Estimates only: a machine-learned model predicted what each named method would give, and no value below is a calculation or measurement. Some random noise has been added.

Our estimated r2SCAN estimate of the energy of segregation (dopant at the optimal interface site minus dopant in the semiconductor) for an extra B atom between lattice sites at the boundary between Si(001) and a film of amorphous SiO1.22N0.52 (remark: an idealized interface; a learned potential made the glass) is -2.4 eV.
For the first-neighbour pair formed by interstitial Li and W on the Ga sublattice in Ga2O3 (C2/m), the estimated HSE06 defect-pair binding energy (all species neutral, positive for attraction) is about -0.07 eV.
Density functional theory with estimated r2SCAN puts the work of adhesion (energy per area to part the interface into relaxed surfaces, leaving the impurity where the energy is lower) for a film of Pt(001) on rutile-type RuO2(101) with O at an areal density of 5.5 nm^-2 at the interface (remark: not checked against measurements) at 1.46 J/m2.
Estimated r2SCAN best-site segregation energy for the Cr interstitial at the buried interface of Cr3Si (A15)-covered Si(001) (remark: an idealized interface): -2.3 eV.
The estimated HSE06 prediction for the complex binding energy (sum of the two neutral formation energies minus that of the neutral pair) of an interstitial Cr atom as a nearest neighbour of substitutional Te in Ge is 1.16 eV.
Q: What is the estimated r2SCAN+rVV10 relaxed work of separation for Pd2Si(11-21) (Fe2P structure) covered first with N at an areal density of 6.6 nm^-2 and then with Ag(001) (remark: this method has passed no lab check, and failed one on pairs that react)? A: 1.3 J/m2.
If you need the pair binding strength (energy by which the neutral pair lies below its separate neutral constituents) for the Be-on-W substitution in the first coordination shell of an extra Nb atom between lattice sites in bulk 2H-WS2, estimated HSE06 gives 5.5 eV.
Method: estimated HSE06; property: capture energy (drop in energy on adding one neutral interstitial to the neutral cluster); structure: Ge (Fd-3m) containing the vanadium interstitial attached to a monovacancy with two C substituted in its first shell; value: 4.91 eV.
Within estimated r2SCAN+rVV10, the work of separation (relaxed separated slabs minus the joined interface, per unit area, with the impurity on its preferred side) for an interface holding 3.7e14 atoms/cm² of O between Pt(001) and berlinite-type GaPO4(01-12) (remark: this method failed a lab check: a work of adhesion's change between two substrates) comes to 1.0 J/m².
We consider SiC(10-10) (4H structure) covered first with 9.7e14 N atoms per square centimetre and then with Rh(001) (remark: this method failed its lab check), for which the estimated r2SCAN+rVV10 impurity-modified work of separation is 3.4 J/m².
The value we adopt for the estimated HSE06 pair binding energy of the C_La substitutional defect and a vacancy on the O sublattice side by side in rhombohedral LaAlO3 (remark: all defects neutral) is 1.5 eV.
